Properties predicted by machine learning for known or invented materials (not simulated directly):

[ML-hybrid DFT (HSE06)] Zn2TiTe4 in P3: predicted E_gap = 0.7 eV
[ML-DFT (r2SCAN)] crystalline Hf3WC4/amorphous HfO2 (remark: a learned potential made the glass): unrelaxed W_sep = 2.1 J m-2